# Predictions of a model fitted to DFT for known or invented materials (not calculations)

SiO2–Na2O glass (90.7 mol% SiO2, 9.3 mol% Na2O) / ML-r²SCAN with HSE06's shift (remark: a learned potential made the glass; this method failed a lab check) / estimated Tauc optical gap: 6.84 eV
Os(0001)/N-terminated Ti3AlN(001) / ML-r²SCAN+rVV10 (remark: this method failed a lab check) / separation work: 4.15 J/m²
N-terminated diamond(001) covered by Mg2Cu / ML-r2SCAN / interfacial energy: 2.16 J/m²
interface of BaZrO3 with LaInO3, pseudomorphic on Ba0.5Sr0.5ZrO3(001) / an ML model of a dielectric-dependent hybrid + spin-orbit coupling (remark: this method failed a lab check) / conduction-band offset (LaInO3 minus BaZrO3): -0.09 eV
SrCaNi4Sn2 [P-6m2] / ML-r2SCAN / K0: 67 GPa
Fe(110) on Li2O(110) (antifluorite structure) / ML-r²SCAN+rVV10 with HSE06 band edges / n-type Schottky barrier height: 3.13 eV
Al2O3–HfO2–ZrO2 glass (34.2 mol% Al2O3, 45.6 mol% HfO2, 20.1 mol% ZrO2) / ML-r²SCAN+rVV10 (remark: a learned potential made the glass) / ρ: 6.10 g cm⁻³
SrHf15O31 [P1] / ML-r2SCAN (remark: without LO-TO splitting) / highest phonon wavenumber at q = 0 (without LO–TO splitting): 789 cm^-1